Machine-learning estimates, not calculations

surrogate HSE run on alpha-quartz GeO2 (P3_121), Ge-site Sn adjacent to Ge-site Ti (remark: shallow levels aren't counted) finished: charge-state transition level (+/0) referenced to the VBM = 0.44 eV
ML-estimated HSE run on 2H-MoS2 (P63/mmc), Nb on Mo's site next to Y on Mo's site (remark: shallow levels aren't counted) finished: charge-state transition level (2−/3−) referenced to the VBM = 1.04 eV
estimated HSE run on cubic CaF2 (Fm-3m), F-site N adjacent to H in an interstitial position (remark: shallow levels aren't counted) finished: charge-state transition level (2+/+) referenced to the VBM = 1.92 eV
estimated HSE run on Si, Ru substitutional adjacent to a Se substitutional (remark: shallow levels aren't counted) finished: charge-state transition level (+/0) referenced to the VBM = 0.81 eV
ML-HSE run on wurtzite GaN (P63mc), Mo on Ga's site next to a vacancy of N (remark: shallow levels aren't counted) finished: charge-state transition level (4+/3+) referenced to the VBM = 0.24 eV
surrogate HSE run on AlN, Al-site Sn adjacent to Cr in an interstitial position (remark: shallow levels aren't counted) finished: charge-state transition level (4+/3+) referenced to the VBM = 0.03 eV
estimated HSE run on monoclinic Ga2O3, Ga-site Lu adjacent to N in an interstitial position (remark: shallow levels aren't counted) finished: charge-state transition level (+/0) referenced to the VBM = 2.25 eV
ML-HSE run on hexagonal La2O3 (P-3m1), C on O's site next to Y on La's site (remark: shallow levels aren't counted) finished: charge-state transition level (2+/0) referenced to the VBM = 3.08 eV